According to ML-DFT-HSE06, a-Te₅₈Ge₄₂ (remark: a learned potential made the glass) has an estimated band gap (tail states excluded) of 1.19 eV.
At the ML-r2SCAN+D3 level, a-Te₆₀As₂₃Sb₁₇ (remark: a learned potential made the glass) shows an estimated band gap (tail states excluded) of 0.95 eV.
According to ML-DFT-r2SCAN, a-MgO-Y₂O₃-SiO₂ (27.2 mol% SiO₂ and 18.3 mol% Y₂O₃, balance MgO) (remark: a learned potential made the glass) has an estimated band gap including tail states of 4.17 eV.
At the ML-DFT-HSE06 level, a-Te₄₉Se₂₃Ga₁₇Si₁₁ (remark: a learned potential made the glass) shows an estimated band gap (tail states excluded) of 1.62 eV.
At the ML-DFT-HSE06 level, amorphous Al49Si31Ta16Ti4 oxide (remark: a learned potential made the glass) shows an estimated band gap including tail states of 4.77 eV.
At the ML-r2SCAN+D3 level, amorphous Ta28Ga2Al9Te47S14 (remark: a learned potential made the glass) shows an estimated band gap (tail states excluded) of 1.60 eV.
At the ML-r2SCAN+D3 level, a-Se₄₂Ge₃₄Ga₂₄ (remark: a learned potential made the glass) shows an estimated band gap (tail states excluded) of 1.55 eV.
According to ML-DFT-HSE06, a-Se₅₄Ge₃₂Si₁₄ (remark: a learned potential made the glass) has an estimated band gap (tail states excluded) of 2.11 eV.
According to ML-DFT-r2SCAN, a-La₂O₃-SiO₂ (36.1 mol% SiO₂, balance La₂O₃) (remark: a learned potential made the glass) has an estimated band gap including tail states of 4.10 eV.
At the ML-DFT-r2SCAN level, a-Si₀.₈₃Mg₀.₁₇OxNy (N/(N+O) = 0.2) (remark: a learned potential made the glass) shows an estimated band gap including tail states of 3.77 eV.
According to ML-DFT-HSE06, amorphous Si54Ta31Y15 oxide (remark: a learned potential made the glass) has an estimated band gap including tail states of 5.15 eV.
At the ML-DFT-HSE06 level, amorphous Si21S79 (remark: a learned potential made the glass) shows an estimated band gap (tail states excluded) of 3.63 eV.
At the ML-DFT-HSE06 level, a-La₂O₃-Ta₂O₅-Al₂O₃ (32 mol% Ta₂O₅ and 19 mol% Al₂O₃, balance La₂O₃) (remark: a learned potential made the glass) shows an estimated band gap including tail states of 5.16 eV.
At the ML-DFT-HSE06 level, amorphous Y70Si30 oxynitride with 35% N (remark: a learned potential made the glass) shows an estimated band gap including tail states of 3.86 eV.
According to ML-DFT-HSE06, amorphous Sb85In15 oxide (remark: a learned potential made the glass) has an estimated band gap including tail states of 3.37 eV.
At the ML-DFT-HSE06 level, a-Si₀.₅₁Al₀.₄Ta₀.₀₉OxNy (N/(N+O) = 0.36) (remark: a learned potential made the glass) shows an estimated band gap including tail states of 3.92 eV.